Machine-learning estimates, not calculations

trigonal Tm2O2S(01-11)/rhombohedral GaF3(01-12) interface | ML-estimated r2SCAN+rVV10 | work of separation 0.92 J/m²
hexagonal NiSb(10-10)/orthorhombic ZrPtGe(001) interface | ML-estimated r2SCAN+rVV10 | work of separation 2.02 J/m²